Estimates for ideal, clean interfaces

We ran ML-estimated r2SCAN+rVV10 on Fm-3m Cu(111) on P-3m1 HfTe2(0001) and found that its work per unit area to separate the interface into two free surfaces is 1.05 J/m². When the orthorhombic ZrTe5(010)/cubic Al(110) interface is calculated with ML-estimated r2SCAN+rVV10, the work per unit area to separate the interface into two free surfaces is 0.53 J/m².